Approximate values: calculated results with some random noise added.

If approximate r²SCAN is used for Ge on Ga's site next to P on N's site in wurtzite GaN (P63mc), the resulting lowest energy found relative to the nearest pair (charge +1, 3.23 Å apart) is 0.37 eV.
Applied to the (La_Hf + N_O) complex in tetragonal hafnium orthosilicate (I41/amd, tetragonal), approximate r²SCAN gives the lowest energy found relative to the nearest pair (charge -2, 4.24 Å apart) as -0.33 eV.
Evaluating the lowest energy found relative to the nearest pair (charge -2, 4.67 Å apart) for the (V_O + V_Sn) complex in tetragonal rutile stannic oxide (remark: v_O–v_Sn can rearrange into a lower defect) with approximate r²SCAN gives about 1.40 eV.
For the (F_N + Ge_Ga) complex in wurtzite gallium(III) nitride (P63mc, hexagonal), approximate r²SCAN gives the lowest energy found relative to the nearest pair (charge +3, 3.23 Å apart) as -0.8 eV.
As for Mo on W's site next to N on S's site in 2H-WS2 (P63/mmc), the lowest energy found relative to the nearest pair (charge -1, 3.96 Å apart) with approximate r²SCAN comes out at 0.0 eV.
Result for the (Ge_C + N_C) complex in cubic diamond (carbon), approximate r²SCAN level, lowest energy found relative to the nearest pair (charge +1, 2.52 Å apart): 1.11 eV.
With approximate r²SCAN, the lowest energy found relative to the nearest pair (charge 0, 4.78 Å apart) for the (Hf_In + N_O) complex in bixbyite indium sesquioxide (Ia-3, cubic) is 0.04 eV.
This section concerns the (Mg_Zn + V_In) complex in monoclinic indium gallium zinc oxide (P2/m, monoclinic, ordered mixed crystal) (remark: Mg_Zn–v_In(-3) can rearrange into a lower defect; Mg_Zn–v_In can rearrange into a lower defect), whose lowest energy found relative to the nearest pair (charge -3, 4.85 Å apart) in approximate r²SCAN is 0.0 eV.
At the approximate r²SCAN level, the lowest energy found relative to the nearest pair (charge 0, 3.85 Å apart) for the (Ge_Si + Sn_Si) complex in diamond cubic elemental silicon is 0.00 eV.
The approximate r²SCAN prediction for the lowest energy found relative to the nearest pair (charge -1, 3.85 Å apart) of the (La_Al + Mg_Al) complex in alpha-aluminium oxide is about -0.4 eV.
The approximate r²SCAN lowest energy found relative to the nearest pair (charge +2, 5.37 Å apart) for the (Hf_Al + Si_Al) complex in rhombohedral perovskite lanthanum aluminum oxide is 0.08 eV.
For the lowest energy found relative to the nearest pair (charge 0, 4.41 Å apart) for the (F_O + N_O) complex in monoclinic gallia, the approximate r²SCAN value is about 0.6 eV.
In the approximate r²SCAN description of the (Se_S + V_Mo) complex in 2H-molybdenum(IV) sulfide, the lowest energy found relative to the nearest pair (charge 0, 5.08 Å apart) is 0.1 eV.
System: the (Cl_O + Si_Ga) complex in monoclinic gallia; functional: approximate r²SCAN; lowest energy found relative to the nearest pair (charge +2, 3.55 Å apart): about -0.81 eV.
